Compound & Symmetry & Theory & C44 [GPa] \\
\hline
CeAgSn & P6$_{3}$mc & ML-r²SCAN & 47.9 \\
Hf$_{3}$TaRu$_{2}$ & P4/mmm & ML-r²SCAN & 91.6 \\
Ba$_{5}$Bi$_{2}$At$_{2}$Br$_{2}$F$_{16}$ & P$\bar{1}$ & ML-r2SCAN+rVV10 & 17.0 \\
Ag$_{3}$TiF$_{7}$ & Cm & ML-r²SCAN & 10.6 \\
BaCu$_{2}$Bi$_{2}$ & P4/nmm & ML-r²SCAN & 25.5 \\
SrPdZn4 & Pmma & ML-r²SCAN & 26.4 \\
Al$_{4}$In$_{4}$CuIr$_{10}$N & P$\bar{1}$ & ML-r²SCAN & 90.3 \\
AgZnIn4 & I422 & ML-r²SCAN & 9.9 \\
Sr2Mn2SnAs2Se2 & I-4m2 & ML-r²SCAN & 23.0 \\
Ti2Au3C & P-3m1 & ML-r²SCAN & 31.9 \\
Sr$_{3}$SbAs & P2$_{1}$/c & ML-r2SCAN+rVV10 & 21.6 \\
Ti2PbC & P63/mmc & ML-r²SCAN & 75.2 \\
RbPb$_{4}$Ta$_{3}$O$_{12}$ & Im$\bar{3}$m & ML-r²SCAN & 57.7 \\
Ga$_{8}$GeSe$_{4}$S$_{3}$ & R$\bar{3}$m & ML-r²SCAN & 35.1 \\
BiCdSe$_{2}$F & C2/m & ML-r2SCAN+rVV10 & 20.2 \\
MgBe$_{4}$Te$_{5}$ & P3m1 & ML-r2SCAN+rVV10 & 27.8 \\